Values estimated by a neural network for known or invented materials (not simulated directly):

tetragonal zinc tin arsenide [P-4m2], Li-on-Zn substitution (Li_Zn) | ML-HSE06 hybrid DFT (remark: further charges may be stable) | charge-state transition level (0/−) referenced to the VBM: 0.01 eV
Sc4C3(100)/BaTe(100) interface | ML-r2SCAN+rVV10 (remark: this method failed a lab check) | work of separation per unit area: 0.93 J/m²
Hf12Cu2Ag3Ru [F222], (100) surface | ML-r2SCAN meta-GGA | electron work function: 3.84 eV
BiTeI [P4/nmm] | ML-r2SCAN+rVV10 | hole mass: 0.70 m0
a-Sn0.15Te0.57Se0.06S0.22 | ML-r2SCAN+rVV10 (remark: a learned potential made the glass) | Young's modulus: 20.4 GPa
a-Sb0.34Se0.66 | ML-r2SCAN+rVV10 (remark: a learned potential made the glass) | E_form: -0.14 eV per atom
monoclinic RuVO4 [P2_1/c] | ML-r2SCAN meta-GGA | modulus of elasticity in shear: 117 GPa
cubic RhPt2Pd5Fe6 [Fm-3m] | ML-r2SCAN meta-GGA | ωp: 5.16 eV